orthorhombic C₁₅H₁₅FCuNb₃ [Cmc2₁] | ML-r2SCAN+rVV10 | electron effective mass mn* (density of states): 5.4 m_e
triclinic Sr₆H₁₄N₄O₆Ru [P1̄] | ML-r2SCAN+rVV10 shifted to the HSE06 gap | static electronic birefringence: 0.048
Al6Ag2HgGe3Se8 [Imm2], at 300 K | ML-r2SCAN | heat-capacity-weighted relative anharmonic linewidth (% of phonon frequency): 3.42
orthorhombic ScIr₆In₅ [Immm] | ML-r2SCAN | max. plasma freq.: 4.92 eV
triclinic Si₂S₅ [P1], 300 K | ML-r2SCAN+rVV10 | 90% quantile of the κL-weighted phonon frequency distribution: 191 cm⁻¹
Li12Y15Sc2Sn [C2/m] | ML-r2SCAN | luminous transmittance T_lum for a 10 nm thin film: 35.7 %
tetragonal Cu₂BeCdTe₄ [I4̄2m] | ML-r2SCAN+rVV10 | V/N: 26.0 Å3/atom
tetragonal CrNbO₄ [I4₁md] | ML-r2SCAN+U | elastic constant C11: 474 GPa